Machine-learning estimates, not calculations

| Formula | Functional | Remark | Work of separation [J/m²] |
|---|---|---|---|
| SrTiO3(110) [Pm-3m]/MnTiO3(01-12) [R-3] stack | ML-predicted r2SCAN+rVV10 | - | 1.41 |
| P63/mmc CuS(0001) on Pm-3m LaB6(111) | ML-predicted r2SCAN+rVV10 | - | 1.34 |
| Au(100) [Fm-3m]/BaPd(010) [Cmcm] stack | ML-predicted r2SCAN+rVV10 | - | 1.71 |
| P63/mmc Ti2InN(10-10) on P42/mnm SnO2(100) | ML-predicted r2SCAN+rVV10 | this method failed a lab check: work of separation | 2.42 |
| Sc3InN(100) [Pm-3m]/Pd(111) [Fm-3m] stack | ML-predicted r2SCAN+rVV10 | - | 4.31 |
| Im-3m Na(100) on Pm-3m Fe4N(100) | ML-predicted r2SCAN+rVV10 | - | 1.06 |
| Fd-3m YNi2(111) on I4/mcm V5Si3(110) | ML-predicted r2SCAN+rVV10 | - | 3.9 |
| NiSb(0001) [P63/mmc]/NaCl(100) [Fm-3m] stack | ML-predicted r2SCAN+rVV10 | this method failed a lab check: work of separation | 0.68 |
| Fd-3m TiW(100) [bcc (100)] on Fm-3m KI(100) | ML-predicted r2SCAN+rVV10 | this method failed a lab check: work of separation | 0.47 |
| CaZn2P2(0001) [P-3m1]/Pb3O4(100) [Pbam] stack | ML-predicted r2SCAN+rVV10 | - | 0.75 |
| NdZn(111) [Pm-3m]/CaMg2As2(0001) [P-3m1] stack | ML-predicted r2SCAN+rVV10 | this method failed a lab check: work of separation | 1.38 |
| K(100) [Im-3m]/Mo(110) [Im-3m] stack | ML-predicted r2SCAN+rVV10 | - | 1.02 |